Task: estimate the ML-r2SCAN+rVV10 result for amorphous Si56Co44 oxynitride with 5% N (remark: a learned potential made the glass).
Answer: mean cationic coordination number ⟨CN⟩ 4.2

Task: estimate the ML-r²SCAN result for Ca2NiPdP2 (P-6m2).
Answer: elastic stiffness C13 46 GPa

Q: What does ML-r²SCAN give for LuRu2Ge (Fm-3m)?
A: The volume magnetization μ$_{0M}$ is 0.07 T.

Task: estimate the ML-r²SCAN result for tetragonal NbO(AsO$_4$) (P4/n).
Answer: widest gap in the phonon density of states 196 cm^-1